Approximate values: calculated results with some random noise added.

According to approximate r²SCAN, the minimum segregation energy for Os solute in Ru at 400 K equals -0.17 eV.
Note that the approximate r²SCAN minimum segregation energy for Pb solute in Co at 500 K is -1.52 eV.
We consider Pt in Pd at 500 K, for which the approximate r²SCAN minimum segregation energy is about 0.05 eV.
Turning to Ag solute in Au at 600 K, the approximate r²SCAN minimum segregation energy amounts to about -0.07 eV.
Based on approximate r²SCAN, the minimum segregation energy for Mg solute in Ru at 550 K is estimated at about -0.54 eV.
For Sc solute in Pd at 900 K, the minimum segregation energy at the approximate r²SCAN level of theory is -0.16 eV.
Question: For Ti in hcp Co at 600 K, what is the minimum segregation energy in approximate r²SCAN? Answer: about -0.21 eV.
With the approximate r²SCAN functional, the minimum segregation energy for W solute in Rh at 600 K works out to about -0.2 eV.
Approximate r²SCAN puts the minimum segregation energy for Ti in Mo at 550 K at 0.35 eV.
The table lists the approximate r²SCAN minimum segregation energy for Re solute in Al at 550 K as about -0.20 eV.
In the case of Ni solute in Co at 400 K, the minimum segregation energy from approximate r²SCAN is 0.01 eV.
